Predictions of a model fitted to DFT for materials that may not exist:

[ML-r²SCAN+rVV10] AlSiS (R-3m, rhombohedral): F_vib(200 K) = 43 meV atom⁻¹
[ML-DFT-r2SCAN] ZnSeWO5 (Pbca, orthorhombic): F_vib(200 K) = 52 meV atom⁻¹